Learned estimates of DFT results (not simulated directly)

With an ML model of a dielectric-dependent hybrid+SOC, we obtain for the interface of KTaO3 with LaAlO3 (substrate: Sr0.5Pb0.5SnO3(001)) (remark: this method failed a lab check) a CBO (LaAlO3 relative to KTaO3) of 1.6 eV.

Calculations on amorphous (HfO2)0.832(Y2O3)0.081(SiO2)0.086 with ML-r2SCAN+rVV10 (remark: a learned potential made the glass) yield a mass per unit volume of 8.3 g/cm³.

With ML-HSE06 hybrid DFT, we obtain for NaInGe2I4 (P21/m) an estimated VBM–CBM gap of 1.6 eV.

Calculations on monolayer HfSe2 on ZrSiSe with ML-r2SCAN+rVV10 with HSE06 band edges (remark: this method failed a lab check) yield an n-type SBH of 0.3 eV.

Calculations on the (112) facet of orthorhombic Cr5Ta6Zn (Immm) with ML-r2SCAN meta-GGA yield a work function φ of 4.5 eV.

Calculations on the (321) facet of cubic BaLa (Pm-3m) with ML-r2SCAN+rVV10 yield a work function φ of 2.6 eV.

With ML-r2SCAN and HSE06, we obtain for orthorhombic HfO6Sn2 (Pmma) an optical dielectric constant of 4.0.

With ML-r2SCAN+rVV10, we obtain for Au(111) on NbN(110) (rock salt structure) (remark: this method failed a lab check) a work of separation of 2.5 J/m².

Calculations on the (110) facet of tetragonal Rb5S8SbW (P-4) with ML-r2SCAN+rVV10 yield a surface energy γ of 0.3 J/m².

With ML-r2SCAN meta-GGA, we obtain for the a-SiO2/tellurium oxide/a-HfO2 heterostructure with an interlayer cation sheet density of 10.9×10¹⁴ cm⁻² (remark: a learned potential made the glass; this method failed a lab check; the HfO2 is largely crystalline) a threshold-voltage change (ΔVTH) of -0.91 V.

Calculations on the (001) surface of Ba8YInNi3Sn3O24 (P2/m) with ML-r2SCAN meta-GGA yield a surface energy γ of 0.9 J/m².

With ML-r2SCAN meta-GGA, we obtain for monoclinic O5RuSr3 (C2/c) (remark: without LO-TO splitting) a highest-frequency Γ mode without LO–TO splitting of 674 1/cm.